Machine-learning estimates, not calculations

| crystal | functional | remark | work per unit area to separate the interface into two free surfaces [J/m²] |
|---|---|---|---|
| Co2MnSi (111)/MoC (10-10) stack | ML-r²SCAN+rVV10 | - | 4.8 |
| SrSn (001)/hexagonal Co (10-11) stack | ML-r²SCAN+rVV10 | - | 1.9 |
| TiGa3 (001)/Ba3GeO (010) stack | ML-r²SCAN+rVV10 | this method failed a lab check: work of separation | 1.2 |
| Cu (100)/ZrH2 (101) stack | ML-r²SCAN+rVV10 | - | 2.5 |